Estimates for ideal, clean interfaces

surrogate r²SCAN+rVV10 gives F-43m CuCl(110) on I-42d CuInS2(110) a W_sep of 0.89 J m⁻².

surrogate r²SCAN+rVV10 gives Ni3C(11-23) with a Co2AlSi2(0001) overlayer a W_sep of 3.74 J m⁻².

surrogate r²SCAN+rVV10 predicts that K2MgH4(001) with an AuBr(001) overlayer has a W_sep of 0.22 J m⁻².

surrogate r²SCAN+rVV10 gives R-3m PdCoO2(01-12) on R-3m HgIn(10-14) a W_sep of 1.54 J m⁻².

surrogate r²SCAN+rVV10 gives Fe(110) with an Ir(111) overlayer a W_sep of 5.69 J m⁻².

surrogate r²SCAN+rVV10 gives SrGeTeO6(11-20) with a KCuO2(010) overlayer a W_sep of 0.4 J m⁻².

surrogate r²SCAN+rVV10 gives MnAl(001) with a W5Si3(110) overlayer a W_sep of 4.32 J m⁻².

surrogate r²SCAN+rVV10 predicts that P4/mcc TaTe4(100) on P21/m MoTe2(001) has a W_sep of 0.32 J m⁻².